Compound, Symmetry, Method, Electron effective mass [m_e]
CsRb3Fr2As2, P3m1, ML-r2SCAN+rVV10, 0.182
potassium dimolybdate, P-1, ML-r2SCAN, 12.5
Cs3BaZrSbTe3, P21/c, ML-r2SCAN+rVV10, 2.02
LiCuCdGeS4, Pc, ML-r2SCAN, 0.268
NaTl(CN2)2, Pbcn, ML-r2SCAN, 0.77
CaAg2Mo3PbCl12, R3, ML-r2SCAN+U+rVV10, 2.9
Nd3Ga4Cu3Mo3O21, C2/c, ML-r2SCAN, 4.2
HCa3IrO6, R-3c, ML-r2SCAN, 7.5
zincblende zinc polonide, -, ML-r2SCAN+rVV10, 0.050
AlCdInSe4, Pm, ML-r2SCAN+rVV10, 0.189
La7ThCo7Pb2O25, P-1, ML-r2SCAN+U, 1.97
Cu2CoTiS4, I-42m, ML-r2SCAN, 1.94